# Values estimated by a neural network for materials that may not exist

When Cs5Ge12N18 (space group No. 191) is calculated with ML-r2SCAN, the phonon-limited resistivity at 300 K is 56 μΩ cm.